orthorhombic Lu(SeO<sub>3</sub>)Cl in Pnma, No. 62, 300 K by ML-r²SCAN → frequency below which phonons contribute 90% of κ<sub>L</sub> 143 cm^-1
rhombohedral Al<sub>7</sub>S<sub>10</sub> in R32, No. 155 by ML-r²SCAN → maximum squared thickness-shear coupling factor 0.5 %
tetragonal Na<sub>4</sub>Sr<sub>3</sub>P<sub>4</sub>H<sub>12</sub> in P4/n, No. 85 by ML-r²SCAN → mean atomic volume 15.3 Å3/atom
cubic YPtCu<sub>4</sub> in F-43m, No. 216 by ML-r²SCAN → B/G 3.07
hexagonal MgBaGa<sub>3</sub> in P6<sub>3</sub>/m, No. 176 by ML-r²SCAN → ρ<sub>calc</sub> 4.97 g/cc
trigonal La<sub>25</sub>Y<sub>2</sub>Zr<sub>3</sub> in P-3m1, No. 164 by ML-r²SCAN → ρλ figure of merit along the worst transport axis 30.3 ×10⁻¹⁶ Ω m²
tetragonal V<sub>3</sub>Sn in P4/mmm, No. 123 by ML-r²SCAN → imaginary part of the interband dielectric function at 1 eV 29.8
orthorhombic Sr<sub>2</sub>Sn in Pnma, No. 62, point defect C<sub>Sn</sub> by ML-r2SCAN with HSE06 band edges (remark: further charges may be stable) → charge-state transition level (+1/0) under the CBM 0.29 eV